Machine-learning estimates, not calculations

Hf2S(10-10)/TiW(100) [bcc (100)] interface; estimated r2SCAN+rVV10; W_sep: 2.81 J m-2
fcc Co(100)/Mg4Nb2O9(0001) interface; estimated r2SCAN+rVV10 (remark: this method failed a lab check: work of separation); W_sep: 0.55 J m-2
Ca3SnO(100)/SrHBr(001) interface; estimated r2SCAN+rVV10; W_sep: 0.36 J m-2
Zr(0001)/Ga2O3(010) (β-gallia structure) interface; estimated r2SCAN+rVV10 (remark: this method failed a lab check: a work of adhesion's change between two substrates); W_sep: 4.22 J m-2
Cu3Sn(001)/CdGeAs2(110) interface; estimated r2SCAN+rVV10 (remark: this method failed a lab check: work of separation); W_sep: 1.26 J m-2
P213 RuSi(110) on Fm-3m NaH(100); estimated r2SCAN+rVV10; W_sep: 0.98 J m-2
Ta5Si3(110)/HfS3(001) interface; estimated r2SCAN+rVV10 (remark: this method failed a lab check: work of separation); W_sep: 3.11 J m-2
Sr(10-10)/Y3TaO7(110) interface; estimated r2SCAN+rVV10 (remark: this method failed a lab check: work of separation); W_sep: 1.01 J m-2
P63/mmc K3Sb(0001) on Fm-3m KCl(100); estimated r2SCAN+rVV10; W_sep: 0.2 J m-2
NiAl(110)/TaN-terminated TaN(10−11) (tungsten carbide structure) interface; estimated r2SCAN+rVV10 (remark: this method has passed no lab check, and failed one on pairs that react); W_sep: 2.89 J m-2
Ti3InN(110)/ZnTe(100) interface; estimated r2SCAN+rVV10 (remark: this method failed a lab check: work of separation); W_sep: 2.42 J m-2
LaCuO2(01-12)/TlSbTe2(0001) interface; estimated r2SCAN+rVV10; W_sep: 0.34 J m-2
Fm-3m Pd(111) on Ia-3 Sc2O3(100); estimated r2SCAN+rVV10 (remark: this method failed a lab check: work of separation); W_sep: 1.4 J m-2
CuAu(110)/Ta3B2(111) interface; estimated r2SCAN+rVV10; W_sep: 3.8 J m-2
orthorhombic CsPbBr3(010)/TiNiSn(110) interface; estimated r2SCAN+rVV10; W_sep: 1.1 J m-2
Im-3m Na(110) on Fm-3m Rb2Te(111); estimated r2SCAN+rVV10 (remark: this method failed a lab check: work of separation); W_sep: 0.17 J m-2
LuIr2(110)/Ru(0001) interface; estimated r2SCAN+rVV10; W_sep: 4.36 J m-2
Cu2SnTe3(121)/W5Si3(101) interface; estimated r2SCAN+rVV10; W_sep: 2.43 J m-2
SrBiO3(10-1)/CuGaO2(01-12) interface; estimated r2SCAN+rVV10; W_sep: 1.51 J m-2
V2B3(010)/Si(100) interface; estimated r2SCAN+rVV10 (remark: this method failed a lab check: work of separation); W_sep: 3.68 J m-2
NbIr(101)/CrB(010) interface; estimated r2SCAN+rVV10; W_sep: 5.23 J m-2
FeAl3Si2(001)/BaNbO3(100) interface; estimated r2SCAN+rVV10; W_sep: 2.48 J m-2
Pm-3m YMg(111) on Fd-3m LaPt2(111); estimated r2SCAN+rVV10; W_sep: 3.19 J m-2
Hf5Ge3(10-10)/Pd4Se(001) interface; estimated r2SCAN+rVV10; W_sep: 4.94 J m-2